Estimates, from a fitted model

Columns: ML-estimated formation enthalpy [eV per atom]; ML-estimated Debye θ [K]; ML-estimated volume modulus [GPa]; ML-estimated atomic volume [Å³ per atom]
NaCo2F5 = -2.47 405 68 12.0
ScP0.9Ga2.1 = -0.75 370 83 17.3
tetraphosphorus nonaoxide (P4O9) (P21/c, no. 14) = -2.23 402 31.8 12.9
F17RbS3 = -1.94 159 7.4 15.0
Ta4N3 = -1.07 431 315 11.9
Li21Rh8 = -0.11 308 44.9 14.2
FPrSe = -3.17 312 93 19.8
CeCr4S8 = -1.19 379 76 18.0
In2Cu16Ge2Te15 = -0.20 205 48.4 24
ScTi2 = -0.07 364 83 19.8
neodymium dioxide (NdO2) = -3.24 412 156 13.9
EuO2 = -2.91 386 167 13.1
AgSe3 = -0.01 164 28.0 25
NP2 = -0.04 425 45.8 15.0
Ta2Sb2BrF25 = -2.42 189 12.5 15.4
SbSe = -0.23 191 39.8 27
Br3O2Rb7 (I4/mmm, no. 139) = -1.59 157 16.9 35
CRu3 = 0.07 452 309 11.7
Pd2Pt = -0.02 266 227 14.8
In3Pt2 (I4/mmm, no. 139) = -0.55 235 125 19.5
TiY4S4O4 = -3.03 384 96 17.4
KLiI2 = -1.56 147 14.3 36
SbBr5 = -0.47 107 7.8 37
La2Ni3O6 = -2.41 418 141 12.1
Nb2Sn = -0.24 322 162 18.7
potassium hexabromotitanate(IV) (K2TiBr6) = -1.70 146 14.8 31
CoLi3O2 = -1.75 602 80 9.5
Fe2Ge2O = -0.56 338 102 13.7
ScP2 = -1.05 522 97 17.0
Mo5O13Yb2 = -2.49 455 176 11.7
Cu13Ga5 = -0.13 333 129 12.6
K3MoN3 = -0.48 283 37.0 20